Surrogate-model predictions

formula	method	remark	result
tetragonal MnPd (001) on top of cubic TiN (100)	ML-r2SCAN+rVV10	-	ideal work of separation (W_sep) 2.35 J m⁻²
trigonal Sb₂Te (0001) on top of A15 Nb₃Au (111)	ML-r2SCAN+rVV10	-	ideal work of separation (W_sep) 2.46 J m⁻²
P42/mnm NiF2(110) on Pn-3m SiC2N4(110)	ML-r2SCAN+rVV10	-	ideal work of separation (W_sep) 0.57 J m⁻²
hexagonal MoP (101̄1) on top of orthorhombic OsAs₂ (010)	ML-r2SCAN+rVV10	this method failed a lab check: work of separation	ideal work of separation (W_sep) 2.59 J m⁻²
Pm-3m YPt3(100) on I4/mcm CoSn2(101)	ML-r2SCAN+rVV10	-	ideal work of separation (W_sep) 3.18 J m⁻²
rhombohedral Ni₃Se₂ (101̄1) on top of cubic GaSb (110)	ML-r2SCAN+rVV10	this method failed a lab check: work of separation	ideal work of separation (W_sep) 0.78 J m⁻²
P6/mmm LaGa2(10-12) on P4/mmm TaRu(101)	ML-r2SCAN+rVV10	-	ideal work of separation (W_sep) 2.87 J m⁻²
D0a Cu₃Al (001) on top of tetragonal RbAlF₄ (100)	ML-r2SCAN+rVV10	this method failed a lab check: work of separation	ideal work of separation (W_sep) 0.45 J m⁻²
cubic CeO₂ (110) on top of B1 MgO (100)	ML-r2SCAN+rVV10	-	ideal work of separation (W_sep) 0.76 J m⁻²
orthorhombic RuB₂ (110) on top of tetragonal Bi₂O₂Se (112)	ML-r2SCAN+rVV10	this method failed a lab check: work of separation	ideal work of separation (W_sep) 1.18 J m⁻²
C49 ZrSi₂ (010) on top of trigonal Ag₂F (101̄0)	ML-r2SCAN+rVV10	-	ideal work of separation (W_sep) 2.75 J m⁻²
marcasite-type NiSb₂ (010) on top of monoclinic Sr₂B₂O₅ (100)	ML-r2SCAN+rVV10	this method failed a lab check: work of separation	ideal work of separation (W_sep) 0.51 J m⁻²
Ta-ended TaN (101̄2) (tungsten carbide type) with an Al (111) overlayer	ML-r2SCAN+rVV10	this method has passed no lab check, and failed one on pairs that react	separation work 3.34 J m⁻²
cubic LaMg₂ (111) on top of rhombohedral Sr₃P₂O₈ (0001)	ML-r2SCAN+rVV10	this method failed a lab check: work of separation	ideal work of separation (W_sep) 0.6 J m⁻²
orthorhombic Si₂N₂O (010) on top of SiO₂ (101) [P4₁2₁2]	ML-r2SCAN+rVV10	-	ideal work of separation (W_sep) 2.81 J m⁻²
cubic LaCd (100) on top of cubic TiN (100)	ML-r2SCAN+rVV10	-	ideal work of separation (W_sep) 1.63 J m⁻²
B32 LiGa (110) on top of α-Ga (111)	ML-r2SCAN+rVV10	-	ideal work of separation (W_sep) 1.51 J m⁻²
Fm-3m Al(100) on P-4m2 AlInAs2(112) [zincblende (110)]	ML-r2SCAN+rVV10	this method failed a lab check: work of separation	ideal work of separation (W_sep) 1.08 J m⁻²
P41212 SiO2(001) on P2/c InNbO4(010)	ML-r2SCAN+rVV10	-	ideal work of separation (W_sep) 2.55 J m⁻²
Pm-3m TiRe(110) on P21/m TiS3(001)	ML-r2SCAN+rVV10	this method failed a lab check: work of separation	ideal work of separation (W_sep) 3.72 J m⁻²
cubic ZrRu (111) on top of hexagonal PtSn (101̄1)	ML-r2SCAN+rVV10	-	ideal work of separation (W_sep) 3.74 J m⁻²
orthorhombic FeB (110) on top of γ-Sr₂GeSe₄ (010)	ML-r2SCAN+rVV10	this method failed a lab check: work of separation	ideal work of separation (W_sep) 1.06 J m⁻²
PbFCl-type NdSF (001) on top of monoclinic ZnAs₂ (100)	ML-r2SCAN+rVV10	-	ideal work of separation (W_sep) 0.55 J m⁻²
Ti-ended tetragonal perovskite-type PbTiO₃ (100) with a TiN (001) overlayer	ML-r2SCAN+rVV10	this method failed a lab check: a work of adhesion's change between two substrates	separation work 1.84 J m⁻²